| compound | theory | remark | electron injection barrier [eV] |
|---|---|---|---|
| Sb2Te3 monolayer in contact with Td-WTe2 | ML-r2SCAN+rVV10 with HSE06 band edges | this method failed a lab check | 0.29 |
| WSi2N4 monolayer in contact with TiC (100) | ML-r2SCAN+rVV10 with HSE06 band edges | this method failed a lab check | 1.39 |
| WSSe monolayer (Se side down) in contact with HfTe2 | ML-r2SCAN+rVV10 with HSE06 band edges | this method failed a lab check | 1.53 |
| monolayer WSSe (Se side down) on ZrC(100) | ML-r2SCAN+rVV10 with HSE06 band edges | this method failed a lab check | 0.66 |